Q: What does ML-HSE06 give for monoclinic Rb₂Ba₂Sn₂S₅ in Cm, No. 8?
A: The estimated band gap is 2.16 eV.

Task: estimate the ML-HSE06 result for Cs4CdCS4 in Pccm.
Answer: estimated band gap 3.41 eV

Task: estimate the ML-r²SCAN result for monoclinic NaCaMgAlS₄ in Pc, No. 7.
Answer: CBM effective mass 0.38 mₑ

Q: What does ML-r2SCAN+D3 give for As₄₃S₃₉Se₁₈ glass (remark: a learned potential made the glass)?
A: The formation energy is -0.04 eV/atom.

Task: estimate the ML-r2SCAN+rVV10 result for tetragonal Tl₁₆Ge₄Te₃As₈Se in I4̄2m, No. 121.
Answer: shear modulus G 14.2 GPa

Q: What does ML-r²SCAN give for the (20-21) surface of BaPd2Ga3 in P6/mmm?
A: The WF is 3.21 eV.

Q: What does ML-r²SCAN give for the (010) double perovskite Ca₃WO₆ surface (from the bulk band edges)?
A: The E_vac − E_VBM is 6.71 eV.

Q: What does ML-r2SCAN+rVV10 give for 1L-Bi₂Te₃ supported on IrTe₂?
A: The unrelaxed W_sep is 0.31 J/m^2.

Q: What does ML-r2SCAN+rVV10 with HSE06 band edges give for Pt(001) on Al2SiO5(101) (andalusite structure)?
A: The n-type barrier height is 3.63 eV.

Q: What does ML-r2SCAN+rVV10 with HSE06 band edges give for hexagonal GaN(112̄0) covered by hexagonal Tm(101̄0) (remark: this method failed a lab check; 4f levels left out)?
A: The n-type barrier height is 1.06 eV.

Q: What does ML-r2SCAN with hybrid band edges give for 4H-SiC covered by a-HfZnO₃ (remark: a learned potential made the glass; this method failed a lab check)?
A: The conduction band offset (HfZnO₃ minus 4H-SiC) is -0.15 eV.

Q: What does ML-r2SCAN+rVV10 give for B2H6ClCuS in P21?
A: The CBM effective mass is 1.50 mₑ.